Estimated by a model fitted to DFT

{"formula": "I4/mmm Y2BiO2(103) on F-43m CuBr(110)", "xc": "estimated r²SCAN+rVV10", "remark": "this method failed a lab check: work of separation", "work of separation [J/m²]": 0.65}
{"formula": "Pnma TiSi(210) on P42/nmc HfO2(001)", "xc": "estimated r²SCAN+rVV10", "remark": "this method failed a lab check: work of separation", "work of separation [J/m²]": 1.8}
{"formula": "Pt(001) on WSi2(110) (molybdenum disilicide structure)", "xc": "estimated r²SCAN+rVV10", "remark": "this method has passed no lab check, and failed one on pairs that react", "work of separation [J/m²]": 4.81}
{"formula": "LuIr2 (110)/VTc (111) interface", "xc": "estimated r²SCAN+rVV10", "work of separation [J/m²]": 5.41}
{"formula": "Immm Ti3B4(001) on Fm-3m CeO2(110)", "xc": "estimated r²SCAN+rVV10", "remark": "this method failed a lab check: work of separation", "work of separation [J/m²]": 2.82}
{"formula": "R-3m Bi(0001) on Fd-3m LaRh2(111)", "xc": "estimated r²SCAN+rVV10", "work of separation [J/m²]": 2.14}
{"formula": "Y-ended YB2 (11−21) (aluminium diboride type)–Ag (001) interface", "xc": "estimated r²SCAN+rVV10", "remark": "this method has passed no lab check, and failed one on pairs that react", "work of separation [J/m²]": 1.93}
{"formula": "Fm-3m Au(111) on F-43m GaSb(110)", "xc": "estimated r²SCAN+rVV10", "remark": "this method failed a lab check: work of separation", "work of separation [J/m²]": 1.25}
{"formula": "P63/mmc Ta4AlC3(0001) on F-43m GaSb(111)B", "xc": "estimated r²SCAN+rVV10", "remark": "this method failed a lab check: work of separation", "work of separation [J/m²]": 3.1}
{"formula": "Fm-3m Pb(100) on P63/mmc Nb2GaC(0001)", "xc": "estimated r²SCAN+rVV10", "work of separation [J/m²]": 2.56}
{"formula": "NbRh3 (111)/HoTl (111) interface", "xc": "estimated r²SCAN+rVV10", "work of separation [J/m²]": 3.44}
{"formula": "tetragonal MoO2 (101)/HoHg (110) interface", "xc": "estimated r²SCAN+rVV10", "work of separation [J/m²]": 2.97}